## Ge$_{0.9375}$Sn$_{0.0625}$/Si$_{0.25}$Ge$_{0.75}$ interface, pseudomorphic on Si(001)
ML-HSE06 + SOC results
remark: this method failed a lab check
conduction band offset of the second layer with respect to the first layer: -0.06 eV

## Mg$_{0.375}$Cd$_{0.0625}$Zn$_{0.5625}$O/Mg$_{0.1875}$Zn$_{0.8125}$O interface, pseudomorphic on ZnO(0001)
ML-HSE06 + SOC results
remark: this method failed a lab check
conduction band offset of the second layer with respect to the first layer: -0.09 eV

## Al0.8125Ga0.1875As0.625P0.375/In0.75Al0.25P on GaAs(001)
ML-HSE06 + SOC results
remark: this method failed a lab check
conduction band offset of the second layer with respect to the first layer: 0.14 eV

## In$_{0.8125}$Ga$_{0.1875}$As/In$_{0.75}$Al$_{0.25}$As interface, pseudomorphic on GaSb(001)
ML-HSE06 + SOC results
remark: this method failed a lab check
conduction band offset of the second layer with respect to the first layer: 0.32 eV

## InAs$_{0.6875}$P$_{0.3125}$/In$_{0.625}$Ga$_{0.375}$As$_{0.8125}$Sb$_{0.1875}$ interface, pseudomorphic on GaAs$_{0.5}$Sb$_{0.5}$(001)
ML-HSE06 + SOC results
remark: this method failed a lab check
conduction band offset of the second layer with respect to the first layer: -0.01 eV

## In$_{0.9375}$Ga$_{0.0625}$P/In$_{0.9375}$Al$_{0.0625}$P interface, pseudomorphic on GaAs(001)
ML-HSE06 + SOC results
remark: this method failed a lab check
conduction band offset of the second layer with respect to the first layer: 0.09 eV

## Al0.875Ga0.125N/In0.1875Al0.8125N on GaN(0001)
ML-HSE06 + SOC results
remark: this method failed a lab check
conduction band offset of the second layer with respect to the first layer: -0.84 eV

## In$_{0.5}$Ga$_{0.5}$As/Al$_{0.125}$Ga$_{0.875}$Sb interface, pseudomorphic on GaSb(001)
ML-HSE06 + SOC results
remark: this method failed a lab check
conduction band offset of the second layer with respect to the first layer: 0.89 eV

## In$_{0.75}$Ga$_{0.25}$As/In$_{0.3125}$Ga$_{0.6875}$P interface, pseudomorphic on GaSb(001)
ML-HSE06 + SOC results
remark: this method failed a lab check
conduction band offset of the second layer with respect to the first layer: 0.50 eV

## Al$_{0.875}$Ga$_{0.125}$As$_{0.6875}$P$_{0.3125}$/Al$_{0.3125}$Ga$_{0.6875}$As$_{0.1875}$P$_{0.8125}$ interface, pseudomorphic on GaP(110)
ML-HSE06 + SOC results
remark: this method failed a lab check
conduction band offset of the second layer with respect to the first layer: 0.37 eV

## InAs/In0.4375Ga0.5625As on GaAs(001)
ML-HSE06 + SOC results
remark: this method failed a lab check
conduction band offset of the second layer with respect to the first layer: 0.28 eV

## AlAs$_{0.75}$Sb$_{0.25}$/InP interface, pseudomorphic on InP(001)
ML-HSE06 + SOC results
remark: this method failed a lab check
conduction band offset of the second layer with respect to the first layer: -0.43 eV

## AlAs$_{0.1875}$Sb$_{0.8125}$/AlAs$_{0.625}$Sb$_{0.375}$ interface, pseudomorphic on GaSb(001)
ML-HSE06 + SOC results
remark: this method failed a lab check
conduction band offset of the second layer with respect to the first layer: -0.33 eV

## GaSb/Hg0.125Cd0.875S on ZnS0.3125Te0.6875(001)
ML-HSE06 + SOC results
remark: this method failed a lab check
conduction band offset of the second layer with respect to the first layer: -0.89 eV

## Hg$_{0.6875}$Cd$_{0.3125}$S$_{0.6875}$Se$_{0.3125}$/In$_{0.125}$Al$_{0.125}$Ga$_{0.75}$Sb interface, pseudomorphic on GaSb(001)
ML-HSE06 + SOC results
remark: this method failed a lab check
conduction band offset of the second layer with respect to the first layer: 1.17 eV

## In$_{0.6875}$Ga$_{0.3125}$As/In$_{0.125}$Ga$_{0.875}$As$_{0.125}$P$_{0.875}$ interface, pseudomorphic on GaSb(001)
ML-HSE06 + SOC results
remark: this method failed a lab check
conduction band offset of the second layer with respect to the first layer: 0.43 eV

## GaAs0.625Sb0.375/GaSb on In0.3125Ga0.6875As(001)
ML-HSE06 + SOC results
remark: this method failed a lab check
conduction band offset of the second layer with respect to the first layer: 0.35 eV

## In$_{0.875}$Ga$_{0.125}$As/MgS$_{0.125}$Se$_{0.875}$ interface, pseudomorphic on ZnSe$_{0.5625}$Te$_{0.4375}$(001)
ML-HSE06 + SOC results
remark: this method failed a lab check
conduction band offset of the second layer with respect to the first layer: 1.19 eV

## Zn$_{0.3125}$Cd$_{0.6875}$Se/In$_{0.75}$Al$_{0.25}$As$_{0.25}$P$_{0.75}$ interface, pseudomorphic on InAs$_{0.4375}$P$_{0.5625}$(110)
ML-HSE06 + SOC results
remark: this method failed a lab check
conduction band offset of the second layer with respect to the first layer: 0.22 eV

## In$_{0.25}$Ga$_{0.75}$As/In$_{0.25}$Al$_{0.75}$As interface, pseudomorphic on GaAs(001)
ML-HSE06 + SOC results
remark: this method failed a lab check
conduction band offset of the second layer with respect to the first layer: 0.43 eV

## In$_{0.3125}$Ga$_{0.6875}$As$_{0.6875}$P$_{0.3125}$/GaAs$_{0.9375}$P$_{0.0625}$ interface, pseudomorphic on GaAs(001)
ML-HSE06 + SOC results
remark: this method failed a lab check
conduction band offset of the second layer with respect to the first layer: 0.14 eV

## In$_{0.6875}$Al$_{0.3125}$As/MgS$_{0.5}$Se$_{0.5}$ interface, pseudomorphic on InP(001)
ML-HSE06 + SOC results
remark: this method failed a lab check
conduction band offset of the second layer with respect to the first layer: 0.79 eV

## In$_{0.25}$Ga$_{0.75}$As$_{0.0625}$Sb$_{0.9375}$/InAs$_{0.3125}$P$_{0.6875}$ interface, pseudomorphic on GaSb(001)
ML-HSE06 + SOC results
remark: this method failed a lab check
conduction band offset of the second layer with respect to the first layer: -0.40 eV

## GaAs$_{0.8125}$P$_{0.1875}$/Al$_{0.3125}$Ga$_{0.6875}$P interface, pseudomorphic on GaAs(001)
ML-HSE06 + SOC results
remark: this method failed a lab check
conduction band offset of the second layer with respect to the first layer: -0.15 eV